Predictions of a model fitted to DFT for known or invented materials (not first-principles results)

Compound	Space group	Case	Functional	Remark	Result
ErSi2	P6/mmm	(0001) surface	ML-r2SCAN	-	work function 4.8 eV
Cu2ZnF6	Pnnm	-	ML-r2SCAN	-	hole mass 13 m_e
amorphous Al$_{0.46}$Si$_{0.3}$Sr$_{0.24}$O$_{1.21}$N$_{0.213}$	-	-	ML-r2SCAN	a learned potential made the glass	formation energy -2.8 eV/atom
amorphous 50.5Y$_2$O$_3$–40Al$_2$O$_3$–9.5SrO (mol%)	-	-	ML-r²SCAN+rVV10	a learned potential made the glass	formation energy -3.6 eV/atom